LaNi2In (Pmma) | ML-DFT-r2SCAN | shear modulus: 31.3 GPa